## trigonal F6 Mg1 Ni1 Pb1 (P-31c), neutral V_{F}, F-rich
ML-r2SCAN results
unrelaxed defect formation energy: 6 eV

## orthorhombic B1 N3 O6 Y6 (Cmcm), neutral V_{Y}, Y-rich
ML-r2SCAN results
unrelaxed defect formation energy: 13 eV

## cubic B1 V1 (Fm-3m), neutral v_{V}, V-rich
ML-r2SCAN results
unrelaxed defect formation energy: 5.0 eV

## rhombohedral F6 Pd1 Sr1 (R-3), neutral V_{Sr}, Sr-rich
ML-r2SCAN results
unrelaxed defect formation energy: 14 eV

## monoclinic O15 S4 Y2 (P21/c), neutral V_{O}, O-rich
ML-r2SCAN results
unrelaxed defect formation energy: 2.9 eV

## triclinic Br1 Cs1 F7 H1 (P-1), neutral V_{H}, H-rich
ML-r2SCAN results
unrelaxed defect formation energy: 3.5 eV

## tetragonal Al1 Ga1 Se4 Sr1 (P4/nbm), neutral V_{Ga}, Ga-rich
ML-r²SCAN+rVV10 results
unrelaxed defect formation energy: 5.0 eV

## tetragonal Mo1 Sc2 Y1 (P4/mmm), neutral V_{Y}, Y-rich
ML-r2SCAN results
unrelaxed defect formation energy: 2.4 eV

## β-NaFeO2-type MgSnN2, neutral V_{N}, N-rich
ML-r2SCAN results
unrelaxed defect formation energy: 2.2 eV

## rhombohedral GaF3, neutral V_{F}, F-rich
ML-r2SCAN results
unrelaxed defect formation energy: 6 eV

## rhombohedral B3 Sc1 Sr3 Te9 (R-3), neutral V_{Te}, Te-rich
ML-r2SCAN results
unrelaxed defect formation energy: 3.4 eV

## Ni3PtGa4 (R3), neutral Ni vacancy, Ni-rich
ML-r2SCAN results
unrelaxed defect formation energy: 0.9 eV

## monoclinic Cu1 Mo2 Te2 (P21/m), neutral V_{Te}, Te-rich
ML-r2SCAN results
unrelaxed defect formation energy: 2.8 eV

## orthorhombic Mn1 Pt1 Zr1 (Pnma), neutral V_{Pt}, Pt-rich
ML-r2SCAN results
unrelaxed defect formation energy: 4.0 eV

## Pt (P63/mmc), neutral Pt vacancy, Pt-rich
ML-r2SCAN results
unrelaxed defect formation energy: 1.1 eV

## triclinic Al4 Na2 O7 (P-1), neutral V_{Al}, Al-rich
ML-r2SCAN results
unrelaxed defect formation energy: 13 eV

## infinite-layer LaPdO2, neutral V_{O}, O-rich
ML-r2SCAN results
unrelaxed defect formation energy: 3.9 eV

## tetragonal Ge1 Ti1 V1 (I4/mmm), neutral v_{Ge}, Ge-rich
ML-r2SCAN results
unrelaxed defect formation energy: 4.0 eV

## cubic Hf3 Ir9 Ru1 Zn5 (P-43m), neutral V_{Ir}, Ir-rich
ML-r2SCAN results
unrelaxed defect formation energy: 1.1 eV

## tetragonal In1 Pt2 Tm2 (P4/mbm), neutral V_{Pt}, Pt-rich
ML-r2SCAN results
unrelaxed defect formation energy: 2.2 eV

## hexagonal O3 Ra1 Sn1 (P63/mmc), neutral V_{O}, O-rich
ML-r2SCAN results
unrelaxed defect formation energy: 4.5 eV

## monoclinic Ba7 Cu1 O12 Pt2 (C2), neutral V_{O}, O-rich
ML-r2SCAN results
unrelaxed defect formation energy: 3.5 eV

## Ti4Ta3 (P21/m), neutral Ti vacancy, Ti-rich
ML-r2SCAN results
unrelaxed defect formation energy: 2.4 eV

## tetragonal F1 O1 Sc1 (P4/nmm), neutral V_{F}, F-rich
ML-r2SCAN results
unrelaxed defect formation energy: 7 eV